## orthorhombic diarsenic pentoxide (As2O5) [Cmcm, orthorhombic]
ML-r2SCAN results
m*_DOS (electrons): 0.34 m_e

## trigonal MgSnInF6 (magnesium tin indium fluoride) [P-31c, trigonal]
ML-r²SCAN+U results
m*_DOS (electrons): 1.29 m_e

## Mg32PtV7O40 [P2/m]
ML-r²SCAN+U results
m*_DOS (electrons): 4.0 m_e

## B18H18N4Se10S2 [P-1]
ML-r²SCAN+rVV10 results
m*_DOS (electrons): 2.28 m_e

## CaEr21Mg2Cu21As30 [P-1]
ML-r2SCAN results
m*_DOS (electrons): 0.76 m_e

## tetragonal Zn4BeTe5 (zinc beryllium telluride) [I-4, tetragonal]
ML-r²SCAN+rVV10 results
m*_DOS (electrons): 0.28 m_e

## tetragonal RaPbCl4 (radium lead chloride) [P4/mmm, tetragonal]
ML-r²SCAN+rVV10 results
m*_DOS (electrons): 0.76 m_e

## BaGeIrO6 [P312]
ML-r2SCAN results
m*_DOS (electrons): 3.4 m_e

## triclinic BePtBr6 (beryllium platinum bromide) [P1, triclinic]
ML-r2SCAN results
m*_DOS (electrons): 5.3 m_e

## trigonal Sc2SeS6 [P321, trigonal]
ML-r2SCAN results
m*_DOS (electrons): 1.26 m_e

## cubic HfSn3Ge2O9 [Fd-3m, cubic]
ML-r2SCAN results
m*_DOS (electrons): 1.15 m_e

## trigonal Sr2Ca3SF8 [P-3m1, trigonal]
ML-r2SCAN results
m*_DOS (electrons): 0.61 m_e

## Ca2WO5 [P63]
ML-r2SCAN results
m*_DOS (electrons): 7.9 m_e

## orthorhombic CaPdO3 (calcium palladium oxide) [Cmcm, orthorhombic]
ML-r2SCAN results
m*_DOS (electrons): 3.8 m_e

## triclinic MnCr3As6Te2O24 [P-1, triclinic]
ML-r²SCAN+U results
m*_DOS (electrons): 5.8 m_e

## C28H32VN10O8 [P-1]
ML-r²SCAN+rVV10 results
m*_DOS (electrons): 7.7 m_e

## monoclinic SrAs2O6 [C2/c, monoclinic]
ML-r2SCAN results
m*_DOS (electrons): 0.52 m_e

## monoclinic potassium metagermanate (K2GeO3) [Cc, monoclinic]
ML-r2SCAN results
m*_DOS (electrons): 0.46 m_e

## MnAl2Nb2(PO4)6 [P21/c]
ML-r²SCAN+U results
m*_DOS (electrons): 11.5 m_e

## monoclinic Na2HfSnTe4 (sodium hafnium tin telluride) [P2_1, monoclinic]
ML-r²SCAN+rVV10 results
m*_DOS (electrons): 1.30 m_e

## orthorhombic NaAgThSe3 (sodium silver thorium selenide) [Cmcm, orthorhombic]
ML-r²SCAN+rVV10 results
m*_DOS (electrons): 1.78 m_e

## monoclinic Cs3VO(CO3)(O2)2 [Cm, monoclinic]
ML-r2SCAN results
m*_DOS (electrons): 9.6 m_e

## triclinic KB12N12(N3) [P1, triclinic]
ML-r²SCAN+rVV10 results
m*_DOS (electrons): 3.1 m_e

## triclinic SrCu(SeO4)2 [P-1, triclinic]
ML-r2SCAN results
m*_DOS (electrons): 10.9 m_e

## tetragonal BiCu16B15Se32 [I-4, tetragonal]
ML-r2SCAN results
m*_DOS (electrons): 0.82 m_e

## orthorhombic Al5As3S3 [Pmm2, orthorhombic]
ML-r2SCAN results
m*_DOS (electrons): 0.56 m_e

## monoclinic NaK2CrCl6 (sodium potassium chromium chloride) [C2/c, monoclinic]
ML-r²SCAN+U results
m*_DOS (electrons): 4.8 m_e

## tetragonal CrIn3Cu2As2F18 [P-4m2, tetragonal]
ML-r2SCAN results
m*_DOS (electrons): 3.2 m_e

## monoclinic AuC3NH5Cl [P2_1/m, monoclinic]
ML-r²SCAN+rVV10 results
m*_DOS (electrons): 2.34 m_e

## Ba2CoN2 [I4/mmm]
ML-r2SCAN results
m*_DOS (electrons): 2.8 m_e

## triclinic ZnInAlTeSe3 [P1, triclinic]
ML-r²SCAN+rVV10 results
m*_DOS (electrons): 0.205 m_e

## monoclinic C3H15Br3MnNO3P [P2_1, monoclinic]
ML-r²SCAN+rVV10 results
m*_DOS (electrons): 1.77 m_e